Surrogate-model predictions

ML-predicted HSE06 predicts that the scandium-chlorine pair (Sc(Si)–Cl(C)) in 4H-carborundum has a complex binding energy (isolated defects minus complex) for Cl(C)^{-} + Sc(Si)^{-} ⇌ (Cl(C)–Sc(Si))^{2-} of 0.78 eV.

ML-predicted HSE06 predicts that the copper-gallium pair (Cu(i)–Ga(Si)) in hafnon (hafnium(IV) silicate) (remark: shallow levels aren't counted) has a (2+/+) level relative to the valence band maximum of 0.78 eV.

estimated HSE06 gives the chlorine-nitrogen pair (Cl(i)–N(O)) in monoclinic zirconium(IV) oxide (space group P2_1/c, monoclinic) a complex binding energy (isolated defects minus complex) for Fermi energy at the conduction band edge of 0.02 eV.

ML-r2SCAN predicts that migration of the niobium interstitial in corundum aluminum(III) oxide (2+ charge state) has a migration barrier of 3.07 eV.

ML-HSE06 predicts that the lithium-beryllium pair (Li(Zn)–Be(In)) in monoclinic indium gallium zinc oxide (space group P2/m, monoclinic) (chemically ordered alloy) has a complex binding energy (isolated defects minus complex) for Be(In)^{+} + Li(Zn)^{+} ⇌ (Be(In)–Li(Zn))^{2+} of 0.47 eV.

estimated HSE06 predicts that Au on Si's site next to Zn on Si's site in diamond cubic Si (space group Fd-3m) has a complex binding energy (isolated defects minus complex) for Au(Si)^{0} + Zn(Si)^{0} ⇌ (Au(Si)–Zn(Si))^{0} of 1.68 eV.

estimated HSE06 predicts that the beryllium-boron pair (Be(i)–B(Ge)) in diamond-cubic germanium (space group Fd-3m, cubic) has a complex binding energy (isolated defects minus complex) for neutral defects of 0.85 eV.

estimated r2SCAN predicts that Va(Zr)-mediated Sn(Zr) diffusion in rock salt zirconium(III) nitride has a migration barrier of 3.48 eV.

ML-estimated HSE06 predicts that the tin-sulfur pair (Sn(Ge)–S(Si)) in zinc blende Si0.5Ge0.5 (chemically ordered alloy) has a complex binding energy (isolated defects minus complex) for S(Si)^{0} + Sn(Ge)^{0} ⇌ (S(Si)–Sn(Ge))^{0} of 0.32 eV.

ML-estimated HSE06 predicts that migration of the vanadium interstitial in bixbyite yttrium sesquioxide (3+ charge state) has a migration barrier of 1.99 eV.

estimated HSE06 gives migration of the chromium interstitial in wurtzite zinc monoxide (2+ charge state) a migration barrier of 0.95 eV.

estimated HSE06 predicts that Ta on Hf's site next to Te on O's site in HfO2 (space group Pca21) (remark: shallow levels aren't counted) has a (3−/4−) level's depth below the conduction band minimum of 0.53 eV.

ML-HSE06 predicts that the manganese-aluminum pair (Mn(i)–Al(Ti)) in anatase titanium(IV) oxide has a complex binding energy (isolated defects minus complex) for Fermi energy at mid-gap of 0.86 eV.

surrogate HSE06 gives Va(O)-mediated P(O) diffusion in β-gallium sesquioxide (1- charge state) a migration barrier of 3.92 eV.

surrogate r2SCAN predicts that migration of the arsenic interstitial in rutile tin(IV) oxide (1- charge state) has a migration barrier of 0.76 eV.

estimated HSE06 gives the silicon-lanthanum pair (Si(O)–La(Zr)) in monoclinic ordered Hf0.5Zr0.5O2 (space group Pc, monoclinic) (chemically ordered alloy) a complex binding energy (isolated defects minus complex) for La(Zr)^{-} + Si(O)^{0} ⇌ (La(Zr)–Si(O))^{-} of 0.53 eV.